Neural-network predictions for real and hypothetical materials (not simulated directly)

Calculations on a VO(TaO3)3(021) slab (space group No. 14) with ML-r2SCAN+rVV10 yield a γ_surf of 1.08 J/m^2.
Calculations on amorphous Si65N35 oxide with ML-DFT (r2SCAN) (remark: a learned potential made the glass) yield a static relative permittivity εr of 4.75.
With ML-DFT (r2SCAN), we obtain for LiAlInCoN3 (space group No. 15) (T = 300 K) a lattice thermal conductivity κ_pure of isotopically pure material of 13.5 W m⁻¹ K⁻¹.
Calculations on LaF3 (space group No. 167) with ML-r2SCAN+U yield a hole effective mass mp* of 3.8 m_e.
Calculations on Y–Si–Sb metallic glass (61 at.% Y, 20 at.% Si and 19 at.% Sb) with ML-r2SCAN+rVV10 (remark: a learned potential made the glass) yield a formation energy per atom (E_form) of -0.71 eV atom⁻¹.
Calculations on TiPd2CuBa (space group P21/m) with ML-DFT (r2SCAN) yield a predicted energy band gap of 0.00 eV.
With ML-DFT (r2SCAN), we obtain for gadolinium gallium garnet (Gd3Ga5O12) a hole effective mass mp* of 6.5 m_e.
With ML-DFT (r2SCAN), we obtain for W3IrC2 (space group No. 122) a predicted energy band gap of 0.00 eV.
With ML-DFT (r2SCAN), we obtain for a neutral V_Ga center in Ba3Ga3NbGe2O14 (space group No. 150) (in the gallium-rich limit) a formation energy of 8.92 eV.
Calculations on a neutral V_O center in ordered CaHf0.5Zr0.5O3 (space group No. 14) (in the oxygen-rich limit) with ML-DFT (r2SCAN) yield a formation energy of 7.26 eV.
With ML-hybrid DFT (HSE06), we obtain for Tl2Sb3O(VO4)3 (space group No. 2) a predicted energy band gap of 3.11 eV.
With ML-DFT (r2SCAN), we obtain for a neutral V_Ru center in Zr2NbRu (space group No. 123) (in the ruthenium-rich limit) a formation energy of 2.73 eV.